Estimated by a model fitted to DFT

With ML-predicted r2SCAN+rVV10, we obtain for Cu3Au(111) on Si-ended La2SiO5(010) (X1 oxyorthosilicate structure) (remark: this method failed a lab check: a work of adhesion's change between two substrates) a work of separation (WoS) of 0.8 J m-2. Calculations on Fm-3m Cu(111) on Fddd RuAl2(111) with ML-predicted r2SCAN+rVV10 (remark: this method failed a lab check: work of separation) yield a work of interfacial separation of 3 J m-2.